{"formula": "RbVH3BP2O10", "sg": "C2/c", "xc": "ML-r2SCAN+U", "transverse elastic wave velocity v_t [km/s]": 3.3}
{"formula": "Sc5PtAl4", "sg": "P4/mmm", "xc": "ML-r2SCAN", "transverse elastic wave velocity v_t [km/s]": 3.0}
{"formula": "Ca13Nb2Cl12O12", "sg": "C2/c", "case": "at 300 K", "xc": "ML-r2SCAN", "median phonon MFP for thermal transport [nm]": 6}
{"formula": "V2FeTl", "sg": "Imm2", "xc": "ML-r2SCAN", "stiffness matrix element C33 [GPa]": 144}
{"formula": "Ba6In2OF", "sg": "Fm-3m", "xc": "ML-r2SCAN+rVV10", "reflectivity at the dip [%]": 32}
{"formula": "ordered Zr0.125Ti0.875S2", "sg": "R-3m", "xc": "ML-r2SCAN+rVV10", "E_coh per atom [eV atom⁻¹]": 5.3}
{"formula": "Nb5Si2N8", "sg": "P-6m2", "xc": "ML-r2SCANh", "average volume per atom [Å3/atom]": 11}
{"formula": "C9Cl16N3O2P", "sg": "P21", "xc": "ML-r2SCAN+rVV10", "hole density-of-states effective mass [m₀]": 10}
{"formula": "Ga7B3", "sg": "C2/m", "xc": "ML-r2SCAN", "electrical resistivity times electron mean free path (ρ·λ) for transport along the best axis [×10⁻¹⁶ Ω m²]": 11}
{"formula": "CaZrN2", "sg": "P63/mmc", "xc": "ML-r2SCAN", "E_coh per atom [eV atom⁻¹]": 6.1}
{"formula": "LaAg12Al3", "sg": "P4/mmm", "xc": "ML-r2SCAN", "ε′(633 nm)": -16}
{"formula": "CuAsSeS", "sg": "Cc", "xc": "ML-r2SCAN", "vibrational free energy at 298 K [meV per atom]": -28}
{"formula": "Ca5TaN5", "sg": "Cm", "xc": "ML-r2SCAN shifted to the HSE06 gap", "limiting efficiency of a 0.5-micrometre-thick solar cell based on the direct absorption spectrum [%]": 11}
{"formula": "Ba2WO5", "sg": "C2/c", "case": "(001) surface, from the bulk band edges", "xc": "ML-HSE06", "E_vac − E_CBM [eV]": 0.5}
{"formula": "NaK2Ba3H9", "sg": "R-3m", "xc": "ML-r2SCAN shifted to the HSE06 gap", "Abbe number": 15}
{"formula": "zirconia(111) [Fm-3m]/magnesium cyanamide (01-12) [R-3m] junction", "xc": "ML-r2SCAN+rVV10 with HSE06 band edges", "conduction band discontinuity ΔE_c (positive if higher in ZrO2) [eV]": -1.4}